Values estimated by a neural network for possibly hypothetical materials (not calculations)

InGa2Si2Ni2Pd (space group R3m)
functional: ML-r2SCAN
plasma frequency ωp: 6.0 eV

Ba2Rh5B2Sb (space group P4/mbm)
functional: ML-r2SCAN
plasma frequency ωp: 2.9 eV